# Surrogate-model predictions for real and hypothetical materials

Compound  Symmetry  Case  Theory  Specific surface energy [J/m2]
cadmium dichloride  Fd3̄m  (210) slab  ML-r2SCAN+U+rVV10  0.35
HfNb6V2Zn  P42/mnm  (100) surface  ML-r2SCAN  2.20
Bi4 Ga5  C2/m  (311̄) slab  ML-r2SCAN+rVV10  0.46
Li1 Na1 O16 Si5 Zn5  Cm  (312) slab  ML-r2SCAN+U  0.96
B1 Ca1 S3  Pm3̄m  (221) slab  ML-r2SCAN+rVV10  0.21
HfGa  P213  (100) surface  ML-r2SCAN  1.74
Al1 Lu1 O4  F4̄3m  (311) slab  ML-r2SCAN  0.94
Li4Si23  Pm-3n  (210) surface  ML-r2SCAN  1.01
Hf6 Ru1 Sb2  P6̄2m  (213̄0) slab  ML-r2SCAN  1.69
In3 Rh1 Zr2  R3̄m  (202̄5) slab  ML-r2SCAN  1.28
K6NpNbSe4S4  I-43m  (110) surface  ML-r2SCAN+rVV10  0.35
Au1 Cu2 Y4 Zn1  R3̄m  (0001) slab  ML-r2SCAN  1.21
Ru4 Sb9 Te3 Tl1  R3  (011̄8) slab  ML-r2SCAN  0.85
Ir2 P2 Ra1  P3₂21  (101̄2) slab  ML-r2SCAN  1.08
As3 Bi9 Sb4  R3̄m  (0001) slab  ML-r2SCAN+rVV10  0.30
Cu4 Ga13 Y3  Pm3̄n  (211) slab  ML-r2SCAN  0.94
dicesium sulfide  Fm3̄m  (110) slab  ML-r2SCAN  0.19
Al2 Sc1 Zr1  P4/mmm  (100) slab  ML-r2SCAN  1.66
Sb2 Se3 Te1  P1  (102) slab  ML-r2SCAN+rVV10  0.26
manganese hexafluorozirconate  P1̄  (011) slab  ML-r2SCAN  0.35
Al13 Cr4 Ge4  F4̄3m  (310) slab  ML-r2SCAN  1.31
As2 Au1 Ga3 Sc3  P6̄2m  (112̄0) slab  ML-r2SCAN  0.83
Mg1 Mo6 O12  R3̄  (101̄7) slab  ML-r2SCAN  1.28
Al1 Au1 Pd1 Zn1  F4̄3m  (331) slab  ML-PBEsol  1.33